Surrogate-model predictions for materials that may not exist (not first-principles results).

ML-r2SCAN+U and HSE06 gives MnSiPa2O8 in No. 65 a high-frequency dielectric constant of 4.5.
ML-r2SCAN predicts that NaPrPdO3 in C2/m has a high-frequency dielectric constant of 5.3.